Estimates for ideal, clean interfaces

rhombohedral KSmS2(0001) on an orthorhombic Ag2BaSnS4(010) substrate by estimated r2SCAN+rVV10 -> work of separation 0.3 J/m^2
Pm-3m VRh3(100) on P42/ncm AuI(001) by estimated r2SCAN+rVV10 (remark: this method failed a lab check: work of separation) -> work of separation 1.38 J/m^2
Cmce Bi2TeO6(110) on Cmcm TlI(010) by estimated r2SCAN+rVV10 -> work of separation 0.48 J/m^2
rhombohedral NaNO3(10-11) on a tetragonal Cu2ZnGeS4(001) substrate by estimated r2SCAN+rVV10 -> work of separation 0.37 J/m^2